Estimates for ideal, clean interfaces

estimated r2SCAN+rVV10 gives L12 NbRh3(110) grown on tetragonal FePt(001) a work of separation of 4.93 J/m².
estimated r2SCAN+rVV10 gives I4/mmm NbGa3(001) on P4/nmm InBi(001) a work of separation of 1.3 J/m².